Estimated by a model fitted to DFT

surrogate HSE06 predicts that the tungsten–scandium complex (WHf–ScHf) in HfO2 (Pca2_1, #29) (remark: shallow levels aren't counted) has a transition level ε(4−/5−) measured from the VBM of 5.54 eV.
ML-HSE06 gives the nitrogen–sulfur complex (N_i–S_Si) in 4H-SiC (P6_3mc, #186) (remark: shallow levels aren't counted) a transition level ε(2+/+) measured from the VBM of 0.22 eV.
estimated HSE06 gives the tin–aluminum complex (SnAl–AlO) in alpha-Al2O3 (R-3c, #167) a binding energy of the complex (Fermi energy at mid-gap, isolated defects minus complex) of 1.37 eV.